Q: What does ML-HSE give for SrTcF6 (R-3)?
A: The estimated E_gap is 4.45 eV.

Q: What does ML-HSE give for GaSi5 (C2/m)?
A: The estimated E_gap is 0.15 eV.

Q: What does ML-HSE give for Ba6Te5 (C2/m)?
A: The estimated E_gap is 0.00 eV.

Q: What does ML-HSE give for Cd5GeAs2S4 (P-4m2)?
A: The estimated E_gap is 0.87 eV.

Q: What does ML-HSE give for ScCdCsF6 (Imma)?
A: The estimated E_gap is 6.79 eV.

Q: What does ML-GW (G0W0 from r²SCAN) give for PdSc2O4 (Cmce)?
A: The estimated E_gap is 2.01 eV.

Q: What does ML-HSE give for ULiF5 (I41/a)?
A: The estimated E_gap is 3.60 eV.

Q: What does ML-HSE give for Pd2Sr2RaBa3O12 (Cm)?
A: The estimated E_gap is 0.41 eV.

Task: estimate the ML-HSE result for Br6NpN6 (R-3).
Answer: estimated E_gap 2.71 eV

Task: estimate the ML-HSE result for UK2S4 (P2/m).
Answer: estimated E_gap 1.74 eV

Task: estimate the ML-HSE result for RuTa2Ca4O11 (C2/c).
Answer: estimated E_gap 1.85 eV

Task: estimate the ML-DD-RSH-CAM with spin-orbit coupling result for MgBaSiS4 (P63).
Answer: estimated E_gap 5.03 eV

Task: estimate the ML-DD-r²SCANH result for Ga2Ca3Si3O12 garnet.
Answer: estimated E_gap 8.21 eV

Task: estimate the ML-HSE result for Bi5La6Ge (C2/m).
Answer: estimated E_gap 0.00 eV

Q: What does ML-HSE give for Mn3Ba2Rb2TeO12 (P-1)?
A: The estimated E_gap is 3.10 eV.

Q: What does ML-HSE give for Bi3Sn12Sb4P3Se8 (C2)?
A: The estimated E_gap is 0.16 eV.

Q: What does ML-HSE give for TaXeF7 (P-1)?
A: The estimated E_gap is 5.18 eV.

Q: What does ML-HSE give for NbSrRbS4 (P21/m)?
A: The estimated E_gap is 3.14 eV.

Q: What does ML-HSE give for SrCs2I2Cl2 (I4/mmm)?
A: The estimated E_gap is 5.24 eV.

Task: estimate the ML-HSE result for Sr8PdGa2 (C2/m).
Answer: estimated E_gap 0.00 eV

Task: estimate the ML-HSE result for FeTm2Ge3Te8 (P-3) (remark: 4f levels left out).
Answer: estimated E_gap 1.04 eV

Q: What does ML-HSE give for Zr3NiBa2F20 (P1)?
A: The estimated E_gap is 3.57 eV.

Q: What does ML-HSE give for Rb2Ge2Te5 (C2/c)?
A: The estimated E_gap is 1.49 eV.

Task: estimate the ML-QSGW result for chalcopyrite silver gallium telluride.
Answer: estimated E_gap 1.63 eV